Provenance: each value below was estimated by a machine-learned model emulating the named method, and none was calculated or measured. Some random noise has been added.

The short answer is that the ML-estimated HSE06 hybrid DFT binding energy (cost of moving the two defects far apart, all species neutral) for an extra Sc atom on the monolayer directly beside the Ga-on-Te substitution in monolayer MoTe2 is about 0.8 eV.
Within the ML-estimated HSE06 hybrid DFT approximation, the Eb (neutral defects, isolated defects minus complex) for a defect pair of a H interstitial and a P-on-O substitution in ZnO takes the value 1.9 eV.
In this work, the E_bind (neutral defects, positive = bound) for an aluminum–nitrogen defect pair (Al_i–N_O) in ferroelectric orthorhombic hafnium oxide at the ML-estimated HSE06 hybrid DFT level is 4.3 eV.
For reference, the ML-estimated HSE06 hybrid DFT binding energy (positive if they attract) (between neutral defects) for a defect pair of Ca-site Li and Ca-site Cr in cubic calcium difluoride (Fm-3m, No. 225) is 7.1 eV.
The ML-estimated HSE06 hybrid DFT number for the complex binding energy for neutral defects (positive if bound) of a P substitutional on O adjacent to an As substitutional on O (P_O–As_O) in hafnon (HfSiO4) is 1.7 eV.
With the ML-estimated HSE06 hybrid DFT functional, the binding energy for neutral pair from neutral constituents (positive = bound) for a Mn interstitial neighboring a Zr interstitial in cubic O3Sc2 works out to about 0.8 eV.
The ML-estimated HSE06 hybrid DFT prediction for the binding energy (positive if they attract) (between neutral defects) of N on Te's site next to Pd on Zn's site in ZnTe (F-43m) is about 1.4 eV.
Result for a H_{C}-Zr_{Si} pair in 3C-carborundum, ML-estimated HSE06 hybrid DFT level, binding energy (energy cost of separating the pair) for neutral pair from neutral constituents: 1.77 eV.
Within the ML-estimated HSE06 hybrid DFT approximation, the association energy for neutral defects (positive means attraction) for the (Y_Ga + Pd_i) complex in zincblende GaSb takes the value 1.6 eV.
Checked the ML-estimated HSE06 hybrid DFT binding energy Eb for neutral defects (positive = bound) for the B-Ag pair (B_i–Ag_i) in fluorite CeO2 and got 0.8 eV.
Within the ML-estimated HSE06 hybrid DFT approximation, the association energy (> 0 is attractive) for neutral pair from neutral constituents for F on O's site next to P on O's site in monoclinic HfO2 (P21/c) takes the value about 3.1 eV.
In the ML-estimated HSE06 hybrid DFT description of Pt_Zr–Na_Zr in monoclinic ordered Hf₀.₅Zr₀.₅O₂ (No. 7, alloy with ordered site occupancy), the pairing energy (positive means attraction) for neutral pair from neutral constituents is 0.45 eV.
With the ML-estimated HSE06 hybrid DFT functional, the pair binding energy (energy cost of separating the pair) for neutral defects for a defect pair of an indium vacancy defect and a scandium-on-indium substitution in InP works out to 0.5 eV.
When the nearest-neighbour configuration of Bi substituting for Mo and substitutional Ca on the Mo site in monolayer MoSe2 is treated with ML-estimated HSE06 hybrid DFT, the neutral-pair binding energy is about 0.7 eV.
What does ML-estimated HSE06 hybrid DFT give for the complex binding energy (neutral defects, positive means attraction) of Hf on In's site next to interstitial Li in InGaZnO4 (P2/m, an ordered alloy)? 0.44 eV.
ML-estimated HSE06 hybrid DFT predicts the pairing energy for neutral pair from neutral constituents (positive if bound) for N replacing O adjacent to Te replacing O in HfO2 (Pca21, orthorhombic) to be 1.5 eV.
For the Ag–Hf complex (Ag_i–Hf_Ti) in rutile titanium dioxide (P42/mnm, tetragonal), we find the ML-estimated HSE06 hybrid DFT binding energy E_b for neutral pair from neutral constituents (positive means attraction) to be 0.55 eV.
